{"compound": "AuGa5Se8", "space_group": "P-42m", "system": "temperature: 300", "method": "ML-r²SCAN+rVV10", "direction-averaged phonon thermal conductivity of the isotopically pure crystal at 300 K from the Boltzmann transport equation with r2SCAN [W/(m K)]": 1.3}
{"compound": "KInSn₄", "space_group": "#62", "system": "temperature: 300", "method": "ML-r²SCAN+rVV10", "direction-averaged phonon thermal conductivity of the isotopically pure crystal at 300 K from the Boltzmann transport equation with r2SCAN [W/(m K)]": 0.6}
{"compound": "Sr₂SBr₂", "space_group": "#164", "method": "ML-r²SCAN+rVV10", "direction-averaged phonon thermal conductivity of the isotopically pure crystal at 300 K from the Boltzmann transport equation with r2SCAN [W/(m K)]": 2.6}
{"compound": "LaMgAlS₄", "space_group": "#74", "system": "temperature: 300", "method": "ML-r²SCAN", "direction-averaged phonon thermal conductivity of the isotopically pure crystal at 300 K from the Boltzmann transport equation with r2SCAN [W/(m K)]": 3}
{"compound": "LiCd₂TaSe₄", "space_group": "#111", "method": "ML-r²SCAN", "direction-averaged phonon thermal conductivity of the isotopically pure crystal at 300 K from the Boltzmann transport equation with r2SCAN [W/(m K)]": 2.0}
{"compound": "Sr2GeO3", "space_group": "P-3", "method": "ML-r²SCAN", "direction-averaged phonon thermal conductivity of the isotopically pure crystal at 300 K from the Boltzmann transport equation with r2SCAN [W/(m K)]": 2.6}
{"compound": "Na₂B₄N₅H", "space_group": "#62", "system": "temperature: 300", "method": "ML-r²SCAN", "direction-averaged phonon thermal conductivity of the isotopically pure crystal at 300 K from the Boltzmann transport equation with r2SCAN [W/(m K)]": 5}
{"compound": "KNaLaTaO₅", "space_group": "#129", "system": "absolute temperature 300 K", "method": "ML-r²SCAN", "lattice thermal conductivity κ_pure of isotopically pure material [W/(m K)]": 2.6}
{"compound": "Ca₂MgNi(CO₃)₄", "space_group": "#2", "system": "absolute temperature 300 K", "method": "ML-r²SCAN+U", "lattice thermal conductivity κ_pure of isotopically pure material [W/(m K)]": 5}
{"compound": "Mn2SnF8", "space_group": "C2/m", "system": "at 300 K", "method": "ML-r²SCAN+U", "lattice thermal conductivity κ_pure of isotopically pure material [W/(m K)]": 2.3}
{"compound": "LiScCr2O8", "space_group": "I-4m2", "system": "at 300 K", "method": "ML-r²SCAN", "lattice thermal conductivity κ_pure of isotopically pure material [W/(m K)]": 1.8}
{"compound": "MgSn2F6", "space_group": "C2/c", "system": "at 300 K", "method": "ML-r²SCAN", "lattice thermal conductivity κ_pure of isotopically pure material [W/(m K)]": 1.2}
{"compound": "Sr₂InGaAs₂O₂", "space_group": "#167", "system": "temperature: 300", "method": "ML-r²SCAN", "direction-averaged phonon thermal conductivity of the isotopically pure crystal at 300 K from the Boltzmann transport equation with r2SCAN [W/(m K)]": 5}
{"compound": "CaZn₇O₈", "space_group": "#8", "method": "ML-r²SCAN", "direction-averaged phonon thermal conductivity of the isotopically pure crystal at 300 K from the Boltzmann transport equation with r2SCAN [W/(m K)]": 13}
{"compound": "strontium difluoride", "space_group": "#225", "system": "absolute temperature 300 K", "method": "ML-r²SCAN", "lattice thermal conductivity κ_pure of isotopically pure material [W/(m K)]": 10}
{"compound": "Sr₂Mg(BO₃)₂", "space_group": "#12", "system": "absolute temperature 300 K", "method": "ML-r²SCAN", "lattice thermal conductivity κ_pure of isotopically pure material [W/(m K)]": 5}
{"compound": "In₂Cu₆Sn₂Se₃O₁₉", "space_group": "#10", "system": "absolute temperature 300 K", "method": "ML-r²SCAN", "lattice thermal conductivity κ_pure of isotopically pure material [W/(m K)]": 3.0}
{"compound": "AlVO4", "space_group": "P3121", "system": "at 300 K", "method": "ML-r²SCAN", "lattice thermal conductivity κ_pure of isotopically pure material [W/(m K)]": 2.3}
{"compound": "HfBe₄Si₂CN₈", "space_group": "#5", "method": "ML-r²SCAN", "direction-averaged phonon thermal conductivity of the isotopically pure crystal at 300 K from the Boltzmann transport equation with r2SCAN [W/(m K)]": 20}
{"compound": "SnCl4", "space_group": "C2/m", "method": "ML-r²SCAN+rVV10", "direction-averaged phonon thermal conductivity of the isotopically pure crystal at 300 K from the Boltzmann transport equation with r2SCAN [W/(m K)]": 1.2}
{"compound": "La₂CuSe₄", "space_group": "#14", "system": "absolute temperature 300 K", "method": "ML-r²SCAN", "lattice thermal conductivity κ_pure of isotopically pure material [W/(m K)]": 0.6}
{"compound": "BaAgF₆", "space_group": "#148", "system": "absolute temperature 300 K", "method": "ML-r²SCAN+U", "lattice thermal conductivity κ_pure of isotopically pure material [W/(m K)]": 1.9}
{"compound": "CsRb(BH4)2", "space_group": "R-3m", "system": "at 300 K", "method": "ML-r²SCAN", "lattice thermal conductivity κ_pure of isotopically pure material [W/(m K)]": 1.2}
{"compound": "GdTm₃Al₄B₈O₂₄", "space_group": "#148", "system": "absolute temperature 300 K", "method": "ML-r²SCAN", "lattice thermal conductivity κ_pure of isotopically pure material [W/(m K)]": 6}